Machine-learning estimates, not calculations

Task: estimate the surrogate r2SCAN+rVV10 result for Pm-3m SrHg(110) on Pm-3m TlCl(100) (remark: this method failed a lab check: work of separation).
Answer: ideal work of separation 0.89 J m-2

Task: estimate the surrogate r2SCAN+rVV10 result for tetragonal zirconium dihydride (112) on top of β′-TaRu (101).
Answer: ideal work of separation 2.84 J m-2

Q: What does surrogate r2SCAN+rVV10 give for tetragonal zirconium monosulfide (001) on top of monoclinic zinc pyrovanadate (110) (remark: this method failed a lab check: work of separation)?
A: The ideal work of separation is 0.96 J m-2.

Q: What does surrogate r2SCAN+rVV10 give for the Cu3Au (111)/Ti-terminated Ti2AlC (0001) interface (remark: this method has passed no lab check, and failed one on pairs that react)?
A: The ideal work of separation is 4.12 J m-2.